Estimates, from a fitted model

# ML-estimated conduction-band effective mass [m₀]; ML-estimated formation enthalpy [eV/atom]; ML-estimated mean atomic volume [Å³ per atom]; ML-estimated room-temperature thermal conductivity [W m⁻¹ K⁻¹]; ML-estimated highest optical phonon frequency [cm-1]
Pb₀.₈₈Sn₀.₁₂Se is 0.0475 -0.49 28.6 1.2 51.0
KEuZn15Te14Se3 is 0.415 -0.73 28.2 1.5 228
Mg9CrN7 is 0.68 -0.93 11.97 5.7 713
InTeCl is 0.54 -0.80 31.7 1.1 264
Er₃CeS₆ is 1.86 -2.35 23.0 1.3 331
CoP₂O₄ is 10.7 -1.90 12.78 3.6 1119
Cs₃S (space group No. 225) is 0.435 -0.88 64.1 0.9 139
Y₂FeW₃Se₆S₄ is 4.64 -1.03 21.4 2.3 391